Surrogate-model predictions

At the ML-estimated hybrid DFT (HSE06) level, an indium atom occupying a silicon lattice site next to a silver atom occupying a silicon lattice site in 4H-silicon carbide shows an E<sub>b</sub> for Fermi level at the valence band maximum (positive means attraction) of 0.15 eV.

At the estimated hybrid DFT (HSE06) level, I on O's site next to interstitial Cu in monoclinic HfO2 (space group P21/c) shows an E<sub>b</sub> for Fermi level in the middle of the gap (positive means attraction) of 0.34 eV.

At the ML-predicted hybrid DFT (HSE06) level, a nitrogen interstitial next to a chlorine interstitial defect in aluminum nitride shows an E<sub>b</sub> for Fermi level at the valence band maximum (positive means attraction) of -0.19 eV.

At the surrogate hybrid DFT (HSE06) level, P on N's site next to Sr on Ga's site in wurtzite GaN (space group P63mc) shows an E<sub>b</sub> for neutral pair from neutral constituents (positive means attraction) of 0.08 eV.

At the ML-hybrid DFT (HSE06) level, a carbon interstitial defect next to an indium atom occupying an aluminum lattice site in α-aluminum oxide shows an E<sub>b</sub> for (In<sub>Al</sub>–C<sub>i</sub>)<sup>+1</sup> formed from In<sub>Al</sub><sup>0</sup> + C<sub>i</sub><sup>+1</sup> (positive means attraction) of 0.2 eV.

At the ML-predicted hybrid DFT (HSE06) level, a selenium atom occupying a nitrogen lattice site next to nitrogen on the boron site in boron nitride (space group No. 216) shows an E<sub>b</sub> for (N<sub>B</sub>–Se<sub>N</sub>)<sup>+3</sup> formed from N<sub>B</sub><sup>+2</sup> + Se<sub>N</sub><sup>+1</sup> (positive means attraction) of -0.82 eV.

According to estimated hybrid DFT (HSE06), an oxygen interstitial next to a calcium atom occupying a zirconium lattice site in baddeleyite (zirconium dioxide) has an E<sub>b</sub> for (Ca<sub>Zr</sub>–O<sub>i</sub>)<sup>0</sup> formed from Ca<sub>Zr</sub><sup>0</sup> + O<sub>i</sub><sup>0</sup> (positive means attraction) of 1.4 eV.